Estimates for ideal, clean interfaces

ML-r2SCAN+rVV10 run on lead(001)/X1 oxyorthosilicate-structured lanthanum oxyorthosilicate (−101) (remark: this method failed a lab check: a work of adhesion's change between two substrates) finished: work of separation = 0.43 J/m²